Si3Ge channel with an Al0.5Sr0.5O0.91N0.23 dielectric by ML-r2SCAN with hybrid band edges (remark: a learned potential made the glass; this method failed a lab check) => electron barrier height 1.35 eV
GaAs channel with an Al0.5Sc0.5O0.91N0.39 dielectric by ML-r2SCAN with hybrid band edges (remark: a learned potential made the glass; this method failed a lab check) => electron barrier height 1.74 eV
4H-SiC channel with a Be0.8Hf0.2O1.2 dielectric by ML-r2SCAN with hybrid band edges (remark: a learned potential made the glass; this method failed a lab check) => electron barrier height 1.60 eV
InP channel with a Si0.6Sm0.4O1.8 dielectric by ML-r2SCAN with hybrid band edges (remark: a learned potential made the glass; this method failed a lab check; 4f levels left out) => electron barrier height 3.45 eV
Ge channel with a SiO0.44N1.04 dielectric by ML-r2SCAN with hybrid band edges (remark: a learned potential made the glass; this method failed a lab check) => electron barrier height 3.11 eV
Ge channel with a Sr0.8Ti0.2O1.2 dielectric by ML-r2SCAN with hybrid band edges (remark: a learned potential made the glass; this method failed a lab check) => electron barrier height 2.25 eV
single-layer WSe2 channel with a SixHf1−xO2 (x = 0.8) dielectric by ML-r2SCAN with hybrid band edges (remark: a learned potential made the glass; this method failed a lab check) => electron barrier height 2.14 eV
GaN channel with a Zn0.6Nb0.4O1.16N0.29 dielectric by ML-r2SCAN with hybrid band edges (remark: a learned potential made the glass; this method failed a lab check) => electron barrier height 0.66 eV
Si channel with a Dy0.9La0.1O1.09N0.27 dielectric by ML-r2SCAN with hybrid band edges (remark: a learned potential made the glass; this method failed a lab check; 4f levels left out) => electron barrier height 1.20 eV
amorphous La0.9Hf0.1O1.13N0.28 on InGaAs2 by ML-r2SCAN with hybrid band edges, after melting in r2SCAN (remark: this method failed a lab check) => electron barrier height 2.09 eV
GaN channel with a Mg0.8Sc0.2O1.1 dielectric by ML-r2SCAN with hybrid band edges (remark: a learned potential made the glass; this method failed a lab check) => electron barrier height 1.15 eV
single-layer MoTe2 channel with a Si0.8Dy0.2O1.9 dielectric by ML-r2SCAN with hybrid band edges (remark: a learned potential made the glass; this method failed a lab check; 4f levels left out) => electron barrier height 2.17 eV
4H-SiC channel with an Al0.5Ge0.5O1.71N0.19 dielectric by ML-r2SCAN with hybrid band edges (remark: a learned potential made the glass; this method failed a lab check) => electron barrier height 0.23 eV
4H-SiC channel with a Dy0.6Ga0.4O1.5 dielectric by ML-r2SCAN with hybrid band edges (remark: a learned potential made the glass; this method failed a lab check; 4f levels left out) => electron barrier height -0.23 eV
GaN channel with a Ti0.5Ga0.5O1.07N0.46 dielectric by ML-r2SCAN with hybrid band edges (remark: a learned potential made the glass; this method failed a lab check) => electron barrier height 0.63 eV
SiGe3 channel with a Sc0.8Ti0.2O1.6 dielectric by ML-r2SCAN with hybrid band edges (remark: a learned potential made the glass; this method failed a lab check) => electron barrier height 1.84 eV